# Surrogate-model predictions for real and hypothetical materials (not simulated directly)

- Mn2Mg (I4/mmm): ML-r2SCAN bulk modulus 60 GPa
- SrCu (Cmcm): ML-r2SCAN predicted bandgap energy 0.00 eV
- Ta–La–Ti–Hf–O glass (16.7 at.% Ta, 6 at.% La, 5.7 at.% Ti, 3.2 at.% Hf and 68.5 at.% O): ML-r²SCAN+rVV10 (remark: a learned potential made the glass) formation energy -3.31 eV per atom
- ThIr5(0001)/Ru(0001) stack, lattice match 2: ML-r²SCAN+rVV10 (remark: this method failed a lab check) W_sep 5.73 J/m^2
- CdTe(110) deposited on InGaZnO4(11-20): ML-r²SCAN+rVV10 with HSE06 band edges VBM of the film relative to the substrate 1.92 eV
- Ge2WN4 (No. 164): ML-r2SCAN G-modulus 63 GPa
- Fe3Si4O12 (P-1): ML-r²SCAN+U E_form -2.53 eV per atom
- TlThLi15Te10 (No. 96): ML-r²SCAN+rVV10 E_form -1.12 eV per atom